Machine-learning estimates, not calculations

ML-estimated r²SCAN+rVV10 predicts that an orthorhombic K2SO4(001)/trigonal BaMg2Sb2(10-11) junction has a work of interfacial separation of 0.41 J/m².
ML-estimated r²SCAN+rVV10 gives a cubic Ir2P(110)/orthorhombic BaPdS2(110) junction (remark: this method failed a lab check: work of separation) a work of interfacial separation of 1.27 J/m².